Surrogate-model predictions

ML-HSE06 predicts that the Sc–C complex (Sc(Ga)–C(Ga)) in zinc-blende GaAs (remark: shallow levels aren't counted) has a (+/−) CTL above the VBM of 1.23 eV.
surrogate HSE06 gives B on Zr's site next to interstitial Be in monoclinic ZrO2 (space group P21/c) (remark: shallow levels aren't counted) a (3+/2+) CTL above the VBM of 0.39 eV.